Estimated by a model fitted to DFT

crystal & space group & system & theory & remark & result \\
\hline
monoclinic HfO2 & P21/c & interstitial Li next to interstitial Mn & surrogate HSE06 & shallow levels aren't counted & E(5+/4+) - E_VBM 1.27 eV \\
wurtzite GaN & P63mc & Cu on Ga's site next to Sr on Ga's site & estimated HSE06 & - & binding energy of the complex (Cu_Ga⁻ + Sr_Ga⁻ → (Cu_Ga–Sr_Ga)²⁻, positive = bound) -0.05 eV \\